Surrogate-model predictions

| crystal | theory | separation work [J/m²] |
|---|---|---|
| Ni3S2(01-12) covered by Zr5Te4(100) | estimated r2SCAN+rVV10 | 1.9 |